Surrogate-model predictions

We ran ML-predicted r2SCAN+rVV10 on a WSi2(101)/Cr2AlC(10-10) junction and found that its work of separation is 2.18 J/m².
When a MnPt(110)/YPt2(110) junction is calculated with ML-predicted r2SCAN+rVV10, the work of separation is 3.3 J/m².
We ran ML-predicted r2SCAN+rVV10 on a HgCdO2(100)/MnF2(110) junction and found that its work of separation is 0.75 J/m².
We ran ML-predicted r2SCAN+rVV10 on a PtIn2(111)/Ti3SiC2(0001) junction and found that its work of separation is 2.99 J/m².
When an AlAs(100)/Ba2HfS4(001) junction is calculated with ML-predicted r2SCAN+rVV10, the work of separation is 0.82 J/m².
When a Cu2O(111)/Nd2O2S(0001) junction is calculated with ML-predicted r2SCAN+rVV10, the work of separation is 1.31 J/m².
We ran ML-predicted r2SCAN+rVV10 on a Pd4Se(100)/RuO2(101) junction and found that its work of separation is 2 J/m².
When an YCo5(0001)/LiAlSi(110) junction is calculated with ML-predicted r2SCAN+rVV10 (remark: this method failed a lab check: work of separation), the work of separation is 3.05 J/m².
When a TiSi2(001) (Cmcm)/TbN(100) junction is calculated with ML-predicted r2SCAN+rVV10 (remark: this method failed a lab check: work of separation), the work of separation is 1.83 J/m².
When a Nb2AlC(0001)/Nb3Pt(100) junction is calculated with ML-predicted r2SCAN+rVV10, the work of separation is 5.26 J/m².
We ran ML-predicted r2SCAN+rVV10 on a Fe2B(001)/LiTa3O8(110) junction (remark: this method failed a lab check: work of separation) and found that its work of separation is 1.41 J/m².
When P6/mmm SrPd5(0001) on R-3m AgScO2(01-12) is calculated with ML-predicted r2SCAN+rVV10 (remark: this method failed a lab check: work of separation), the work of separation is 1.34 J/m².
We ran ML-predicted r2SCAN+rVV10 on a TaS3(10-2)/ZrN(100) junction and found that its work of separation is 1.28 J/m².
When a Mo3Te4(01-12)/Ge(111) junction is calculated with ML-predicted r2SCAN+rVV10 (remark: this method failed a lab check: work of separation), the work of separation is 0.84 J/m².
We ran ML-predicted r2SCAN+rVV10 on Pnma NiGe(101) on P63/mmc Ti2AlN(0001) and found that its work of separation is 4.59 J/m².
When a Cu(001) coating on TiAl-terminated antiperovskite-type Ti3AlN(111) is calculated with ML-predicted r2SCAN+rVV10 (remark: this method has passed no lab check, and failed one on pairs that react), the work of separation is 3.95 J/m².
When a MoB(001)/NaRhO2(10-14) junction is calculated with ML-predicted r2SCAN+rVV10 (remark: this method failed a lab check: work of separation), the work of separation is 2.66 J/m².
We ran ML-predicted r2SCAN+rVV10 on a PrBr3(10-11)/BiOI(001) junction and found that its work of separation is 0.19 J/m².
When a MnIr(110)/Rh(111) junction is calculated with ML-predicted r2SCAN+rVV10, the work of separation is 5.09 J/m².
When a FeCo(110)/SrS(100) junction is calculated with ML-predicted r2SCAN+rVV10 (remark: this method failed a lab check: work of separation), the work of separation is 1.01 J/m².
We ran ML-predicted r2SCAN+rVV10 on an Y4C5(100)/LuPd(100) junction and found that its work of separation is 1.94 J/m².
We ran ML-predicted r2SCAN+rVV10 on Pm-3m FeNi3(110) on Imma SiB3(010) (remark: this method failed a lab check: work of separation) and found that its work of separation is 3.85 J/m².
When P-421m BaS3(101) on P63/mmc YSF(0001) is calculated with ML-predicted r2SCAN+rVV10, the work of separation is 0.81 J/m².
We ran ML-predicted r2SCAN+rVV10 on a ScAs(100)/Sc5Ge3(10-10) junction and found that its work of separation is 1.96 J/m².
We ran ML-predicted r2SCAN+rVV10 on a LaGa2(10-12)/LiPb(10-11) junction and found that its work of separation is 1.49 J/m².
We ran ML-predicted r2SCAN+rVV10 on a Co2FeSi(111)/NiAl(110) junction and found that its work of separation is 3.83 J/m².
We ran ML-predicted r2SCAN+rVV10 on a PtAl(100)/Li(110) junction and found that its work of separation is 2.09 J/m².
We ran ML-predicted r2SCAN+rVV10 on a Sc5Si3(0001)/As(0001) junction and found that its work of separation is 2.17 J/m².
When a Mo(100)/ThCl4(001) junction is calculated with ML-predicted r2SCAN+rVV10 (remark: this method failed a lab check: work of separation), the work of separation is 1.04 J/m².
We ran ML-predicted r2SCAN+rVV10 on a Cr(100)/Ge(111) junction (remark: this method failed a lab check: work of separation) and found that its work of separation is 2.4 J/m².
When P6/mmm YCu5(11-21) on P63/mmc Re(10-11) is calculated with ML-predicted r2SCAN+rVV10, the work of separation is 3.91 J/m².
When a HfRu(100)/MgH2(100) junction is calculated with ML-predicted r2SCAN+rVV10 (remark: this method failed a lab check: work of separation), the work of separation is 2.84 J/m².